Neural-network predictions.

Task: estimate the ML-r2SCAN+rVV10 result for the (1-10) face of Bi2MnSnS6 (P-1, no. 2).
Answer: ionization potential 5.32 eV

Task: estimate the ML-r2SCAN+rVV10 result for the (100) surface of Cu5Si2BiO10 (P213).
Answer: ionization potential 5.75 eV

Q: What does ML-r2SCAN+rVV10 give for the (210) surface of LiCu3HfSe4 (P-43m)?
A: The ionization potential is 4.71 eV.

Task: estimate the ML-r²SCAN result for the (103) face of Sr2TeCl2 (I4/mmm, no. 139).
Answer: ionization potential 4.31 eV